| Compound | Symmetry | Method | Unscreened Drude plasma frequency ħω_p [eV] |
|---|---|---|---|
| Bi12Li15Ba4Cs6 | #12 | ML-r2SCAN+rVV10 | 1.47 |
| Ag4GaMgSr3Ba3 | #62 | ML-r2SCAN meta-GGA | 1.99 |
| Ni2Ga6Mg3La8Sr2 | #160 | ML-r2SCAN meta-GGA | 1.47 |
| Co2FeZrC | #123 | ML-r2SCAN meta-GGA | 2.25 |
| Ir3Sc6Zr2Y | #40 | ML-r2SCAN meta-GGA | 2.04 |
| In4FeNi | #140 | ML-r2SCAN meta-GGA | 3.55 |
| Ga2Pt9Sb | #123 | ML-r2SCAN meta-GGA | 2.38 |
| HfTi14Cu9Si15Au7 | Pmn21 | ML-r2SCAN meta-GGA | 2.15 |
| Cd2Ag3Ba3 | #63 | ML-r2SCAN meta-GGA | 2.50 |
| BiPd2Se | #187 | ML-r2SCAN+rVV10 | 5.03 |
| Ga4SrPt2Ba | #166 | ML-r2SCAN meta-GGA | 4.51 |
| YZrSc3 | P21/m | ML-r2SCAN meta-GGA | 2.05 |
| Mo4P3Te2 | R3m | ML-r2SCAN meta-GGA | 2.37 |
| FeTaTi | #74 | ML-r2SCAN meta-GGA | 3.60 |
| LaRh3SiNi | #63 | ML-r2SCAN meta-GGA | 2.72 |
| Ti2RhPdSi | P-43m | ML-r2SCAN meta-GGA | 2.71 |